Estimated by a model fitted to DFT

orthorhombic Ba2ZnSb2(010)/tetragonal Ba3SiO5(001); ML-predicted r2SCAN+rVV10; work of separation: 0.9 J/m²
bcc Na(110)/cubic LaAlO3(110); ML-predicted r2SCAN+rVV10 (remark: this method failed a lab check: work of separation); work of separation: 0.7 J/m²